Surrogate-model predictions

Formula & Space group & System & Method & Remark & Result \\
\hline
anatase TiO$_2$ & - & V$_{Ti}$-mediated Ba$_{Ti}$ diffusion, q=-6 & ML-estimated HSE & - & migration barrier 2.57 eV \\
o-HfO$_2$ & Pca2$_1$, orthorhombic & W$_{Hf}$-K$_{i}$ complex & estimated HSE & - & binding energy E$_b$ for W$_{Hf}^{+2}$ + K$_{i}^{+1}$ -> (W$_{Hf}$-K$_{i}$)$^{+3}$ (positive if bound) 0.05 eV \\
wurtzite GaN & - & Ca$_{Ga}$-Sc$_{Ga}$ complex & ML-estimated HSE & - & binding energy E$_b$ for Ca$_{Ga}^{-1}$ + Sc$_{Ga}^{0}$ -> (Ca$_{Ga}$-Sc$_{Ga}$)$^{-1}$ (positive if bound) 0 eV \\
rutile SnO$_2$ & - & Na$_{Sn}$-Y$_{Sn}$ complex & ML-estimated HSE & - & binding energy E$_b$ for Fermi energy at the valence band edge (positive if bound) 1.21 eV \\
tetragonal SrTiO$_3$ & - & V$_{Sr}$-Cr$_{i}$ complex & ML-estimated HSE & - & binding energy E$_b$ for Fermi energy at the conduction band edge (positive if bound) 0.8 eV \\
MgO & Fm$\bar{3}$m, cubic & Cu$_{Mg}$-Zr$_{Mg}$ complex & ML-predicted HSE & - & binding energy E$_b$ for Cu$_{Mg}^{-1}$ + Zr$_{Mg}^{0}$ -> (Cu$_{Mg}$-Zr$_{Mg}$)$^{-1}$ (positive if bound) 0.45 eV \\
bixbyite Sc$_2$O$_3$ & - & V$_{Sc}$-mediated Fe$_{Sc}$ diffusion, q=-3 & estimated r²SCAN & - & migration barrier 2.28 eV \\
monoclinic ZrO$_2$ & - & As$_{Zr}$-O$_{i}$ complex & ML-predicted HSE & - & binding energy E$_b$ for Fermi level at the host's own trapped hole's level (positive if bound) 0.03 eV \\
low quartz (SiO$_2$) & - & K$_{Si}$-Li$_{i}$ complex & ML-estimated HSE & shallow levels aren't counted & (−1/−2) CTL above the VBM 3.6 eV \\
InGaZnO$_4$ & P2/m, monoclinic & Na$_{Ga}$-Y$_{Zn}$ complex, an ordered alloy & ML-HSE & shallow levels aren't counted & (+1/0) CTL above the VBM 0.54 eV \\
zinc-blende GaSb & - & Mo$_{Ga}$-Sn$_{Ga}$ complex & ML-HSE & shallow levels aren't counted & (+1/0) CTL above the VBM 0.44 eV \\
zincite (ZnO) & - & chlorine at the oxygen position adjacent to a vanadium interstitial & surrogate HSE & - & binding energy E$_b$ for Cl$_{O}^{+1}$ + vanadium$_{i}^{+1}$ -> (Cl$_{O}$-vanadium$_{i}$)$^{+2}$ (positive if bound) -0.67 eV \\
zinc-blende AlAs & - & migration of the antimony interstitial, q=-1 & ML-predicted r²SCAN & - & migration barrier 1.05 eV \\
orthorhombic Si$_2$N$_2$O & - & migration of the tin interstitial, q=+2 & ML-predicted HSE & - & migration barrier 0.95 eV \\
2H-WS$_2$ & - & Mg$_{W}$-Si$_{S}$ complex & ML-predicted HSE & shallow levels aren't counted & (−1/−2) CTL below the CBM 0.37 eV \\
bcc Ta & - & V$_{Ta}$-mediated Br$_{Ta}$ diffusion & surrogate r²SCAN & - & migration barrier 1.16 eV \\
diamond (C) & - & B$_{C}$-Cu$_{i}$ complex & ML-HSE & - & binding energy E$_b$ for B$_{C}^{-1}$ + Cu$_{i}^{0}$ -> (B$_{C}$-Cu$_{i}$)$^{-1}$ (positive if bound) 0.32 eV \\
zinc-blende GaAs & - & Cl$_{As}$-Mg$_{Ga}$ complex & ML-predicted HSE & - & binding energy E$_b$ for Cl$_{As}^{0}$ + Mg$_{Ga}^{-1}$ -> (Cl$_{As}$-Mg$_{Ga}$)$^{-1}$ (positive if bound) 0.76 eV \\
4H-SiC & - & Ga$_{Si}$-Na$_{Si}$ complex & estimated HSE & - & binding energy E$_b$ for Ga$_{Si}^{-1}$ + Na$_{Si}^{-3}$ -> (Ga$_{Si}$-Na$_{Si}$)$^{-4}$ (positive if bound) -1.45 eV \\
zinc-blende ZnS & - & V$_{Zn}$-mediated Zr$_{Zn}$ diffusion, q=0 & estimated r²SCAN & - & migration barrier 1.55 eV \\
zinc-blende GaP & F$\bar{4}$3m, cubic & C$_{Ga}$-V$_{Ga}$ complex & ML-predicted HSE & - & binding energy E$_b$ for neutral pair from neutral constituents (positive if bound) 2.1 eV \\
fcc Ni & - & V$_{Ni}$-mediated F$_{Ni}$ diffusion & ML-predicted r²SCAN & - & migration barrier 0.98 eV \\
zircon (ZrSiO$_4$) & - & C$_{Zr}$-F$_{O}$ complex & surrogate HSE & - & binding energy E$_b$ for C$_{Zr}^{-2}$ + F$_{O}^{-1}$ -> (C$_{Zr}$-F$_{O}$)$^{-3}$ (positive if bound) 2.27 eV \\
cubic ZnSe & - & Li$_{Zn}$-Mg$_{Zn}$ complex & ML-estimated HSE & shallow levels aren't counted & (0/−1) CTL above the VBM 0.01 eV \\
hexagonal La2O3 & P-3m1 & Mg on La's site next to Re on La's site & ML-estimated HSE & - & binding energy E$_b$ for Fermi energy at the conduction band edge (positive if bound) -0.2 eV \\
beta-Ga$_2$O$_3$ & - & In$_{Ga}$-Cl$_{i}$ complex & ML-HSE & shallow levels aren't counted & (+1/0) CTL below the CBM 1.49 eV \\
wurtzite BeO & - & V$_{Be}$-mediated Ta$_{Be}$ diffusion, q=-2 & surrogate r²SCAN & - & migration barrier 2.38 eV \\
zinc-blende SiGe & - & N$_{Ge}$-Se$_{Si}$ complex, an ordered alloy & surrogate HSE & shallow levels aren't counted & (0/−1) CTL below the CBM 0.05 eV \\
diamond cubic Si & Fd$\bar{3}$m, cubic & Ag$_{Si}$-Se$_{Si}$ complex & estimated HSE & shallow levels aren't counted & (0/−1) CTL above the VBM 0.96 eV \\
tetragonal SnO & - & Cl$_{O}$-Y$_{Sn}$ complex & ML-predicted HSE & - & binding energy E$_b$ for Cl$_{O}^{+1}$ + Y$_{Sn}^{+1}$ -> (Cl$_{O}$-Y$_{Sn}$)$^{+2}$ (positive if bound) -0.28 eV \\
sapphire (Al$_2$O$_3$) & - & Fe$_{Al}$-F$_{i}$ complex & estimated HSE & shallow levels aren't counted & (+2/+1) CTL below the CBM 7.93 eV \\
2H-MoS$_2$ & P6$_3$/mmc, hexagonal & B$_{Mo}$-O$_{S}$ complex & surrogate HSE & shallow levels aren't counted & (−2/−3) CTL above the VBM 1.21 eV \\